{"compound": "(201)-oriented Ga4AgRh5 surface", "space_group": "P4/mmm, No. 123", "method": "ML-r2SCAN meta-GGA", "E_vac − EF [eV]": 4.67}
{"compound": "SnInCdCl5", "space_group": "C2/c, No. 15", "method": "ML-r2SCAN+rVV10", "effective mass of holes [m_0]": 1.89}
{"compound": "In0.4375Al0.1875Ga0.375P/Ga0.8125In0.1875P heterojunction, pseudomorphic on GaSb(001)", "method": "ML-HSE06 + SOC", "remark": "this method failed a lab check", "electron barrier from In0.4375Al0.1875Ga0.375P into In0.1875Ga0.8125P [eV]": -0.19}
{"compound": "KNdTe2", "space_group": "R-3m", "method": "ML-r2SCAN meta-GGA", "electron effective mass [m_0]": 0.49}
{"compound": "Ga2AsP channel with an amorphous Ti0.6Ca0.4O1.16N0.29 dielectric", "method": "ML-r2SCAN with hybrid band edges", "remark": "a learned potential made the glass; this method failed a lab check", "electron barrier from Ga2AsP into Ti0.6Ca0.4O1.16N0.29 [eV]": 0.72}
{"compound": "Nb (110)/Li2SiO3 (100) (lithium metasilicate type)", "method": "ML-r2SCAN+rVV10 with HSE06 band edges", "n-SBH [eV]": 2.08}
{"compound": "a-Se-Si-In (13 at.% Si and 3 at.% In, balance Se)", "method": "ML-r2SCAN+rVV10", "remark": "a learned potential made the glass", "formation energy [eV/atom]": -0.14}
{"compound": "a-B-Cr-Zr (31 at.% Cr and 16 at.% Zr, balance B)", "method": "ML-r2SCAN meta-GGA", "remark": "a learned potential made the glass; the modulus is about 15% above a fully relaxed glass's", "Young's modulus (Y) [GPa]": 219}
{"compound": "(010)-oriented Co2YLuO2 surface", "space_group": "Pmmm, No. 47", "method": "ML-r2SCAN meta-GGA", "γ_surf [J m⁻²]": 1.37}
{"compound": "Gd4CuO7", "space_group": "C2/m", "method": "ML-r2SCAN and HSE06", "high-frequency dielectric constant ε∞": 4.41}
{"compound": "SnPtHf6", "space_group": "F-43m, No. 216", "method": "ML-r2SCAN meta-GGA", "bulk modulus [GPa]": 127}
{"compound": "In5AgSe8", "space_group": "P-42m, No. 111", "system": "Mg(In) center", "method": "ML-HSE06 hybrid DFT", "remark": "further charges may be stable", "transition level ε(-1/0) measured from the VBM [eV]": 0.16}
{"compound": "MgIn3Te2S3", "space_group": "P-62m, No. 189", "method": "ML-r2SCAN+rVV10", "modulus of rigidity (G) [GPa]": 13.6}
{"compound": "CdO", "space_group": "P42/mnm", "system": "(100) surface", "method": "ML-r2SCAN meta-GGA", "valence band maximum below the vacuum level [eV]": 5.72}
{"compound": "Al2GaSb3", "space_group": "Cc, No. 9", "method": "ML-r2SCAN meta-GGA", "electron effective mass [m_0]": 0.269}
{"compound": "PbO (100) grown on Ba4Ta2O9 (0001)", "method": "ML-r2SCAN+rVV10", "remark": "this method failed a lab check", "interface separation energy [J m⁻²]": 0.31}
{"compound": "a-Se-Ge-Te (18 at.% Ge and 6 at.% Te, balance Se)", "method": "ML-r2SCAN+rVV10", "remark": "a learned potential made the glass", "Young's modulus (Y) [GPa]": 13.3}
{"compound": "β-Ga1.75In0.25O3/β-Ga0.75Al1.25O3 heterojunction, pseudomorphic on β-Al0.25In0.25Ga1.5O3(001)", "method": "an ML model of a dielectric-dependent hybrid + SOC", "remark": "this method failed a lab check", "electron barrier from β-In0.25Ga1.75O3 into β-Al1.25Ga0.75O3 [eV]": 1.18}
{"compound": "Al0.875Ga0.125As0.3125Sb0.6875/Zn0.4375Cd0.0625Mg0.5S0.25Se0.5Te0.25 heterojunction, pseudomorphic on InP(110)", "method": "ML-HSE06 + SOC", "remark": "this method failed a lab check", "hole barrier from Al0.875Ga0.125As0.3125Sb0.6875 into Zn0.4375Cd0.0625Mg0.5S0.25Se0.5Te0.25 [eV]": 1.43}
{"compound": "amorphous calcium hafnium aluminum oxide (Ca0.43Hf0.29Al0.28O1.43)", "method": "ML-r2SCAN meta-GGA", "remark": "a learned potential made the glass", "εs": 13.4}
{"compound": "Pt3IrGa2Al3", "space_group": "Pmmn, No. 59", "method": "ML-r2SCAN meta-GGA", "bulk modulus [GPa]": 176}
{"compound": "Ag (100) contact to 1L-α-In2Se3 (octahedral In down)", "method": "ML-r2SCAN+rVV10", "work of separation without relaxation [J m⁻²]": 0.91}
{"compound": "Ba2GeO4", "space_group": "Imma, No. 74", "system": "V(O) center", "method": "ML-DD-RSH-CAM", "remark": "further charges may be stable", "transition level ε(0/+1) measured from the VBM [eV]": 4.05}
{"compound": "(001)-oriented InAg3Ca4 surface", "space_group": "Pmm2, No. 25", "method": "an ML model of the study of adsorption in HSE06+D4 (starting from r2SCAN's structures)", "E_ads(S) from HSE06+D4 [eV]": -2.65}